Machine-learning estimates, not calculations

{"formula": "P6/mmm YGa2(0001)/Pm-3m FeRh(100)", "xc": "ML-estimated r2SCAN+rVV10", "work of separation W_sep [J m⁻²]": 3.22}
{"formula": "Pnnm PtGe2(110) on R-3m TlBiTe2(01-12)", "xc": "ML-estimated r2SCAN+rVV10", "remark": "this method failed a lab check: work of separation", "work of separation W_sep [J m⁻²]": 0.73}
{"formula": "Cmc21 HfGeTe4(010)/P-4m2 CdZnTe2(100) [zincblende (110)]", "xc": "ML-estimated r2SCAN+rVV10", "work of separation W_sep [J m⁻²]": 0.16}
{"formula": "Fm-3m Pt(111)/Pm-3m BaNbO3(111)", "xc": "ML-estimated r2SCAN+rVV10", "work of separation W_sep [J m⁻²]": 4.28}